Ti2Ta4C3As3(310) (C2/c) was studied in ML-r²SCAN, where its E_vac − EF equals 4.08 eV.
Within ML-r2SCAN+rVV10, Bi2Ti4O11 (100) on Al (100) (remark: this method failed a lab check) is found to have a work of separation W_sep of 1.13 J m-2.
P42/mnm TaO2(100) on Fd-3m C(110), fit 4 was studied in ML-r2SCAN+rVV10 with HSE06 band edges (remark: this method failed a lab check), where its electron Schottky barrier equals 4.19 eV.
Au (111) on YP (100) was studied in ML-r2SCAN+rVV10 (remark: this method failed a lab check), where its work of separation W_sep equals 1.60 J m-2.
KGaH2AsO4F3 (C2/c) was studied in ML-r²SCAN, where its hole effective mass mp* equals 13.6 m₀.
Zr2N2Po (C2/c) was studied in ML-r²SCAN, where its modulus of rigidity equals 44.3 GPa.
monolayer BiOCl supported on Tl (0001) was studied in ML-r2SCAN+rVV10, where its unrelaxed work of adhesion equals 0.33 J m-2.
Dilute-limit Co incorporation in iridium (P63/mmc) was studied in ML-r²SCAN, where its enthalpy of solution from the pure element equals 0.01 eV.
Mg5Be7As8(101) (P21/m) (from the bulk band edges) was studied in ML-r2SCAN+rVV10, where its ionization potential (IP) equals 4.04 eV.
Within ML-r²SCAN, Hf2MgAl9Cu9 (Cc) is found to have a Drude plasma frequency of 3.58 eV.
Within ML-r2SCAN+rVV10, non-crystalline SiO2-La2O3 (molar ratio 71:29) (remark: a learned potential made the glass) is found to have a Young's modulus (Y) of 75 GPa.
Within ML-r2SCAN+rVV10 with HSE06 band edges, ZnSb2O6 (101) contacted by AlB2-type YSi2 (10-11), coincidence cell 2 (remark: this method failed a lab check) is found to have an electron Schottky barrier of -0.39 eV.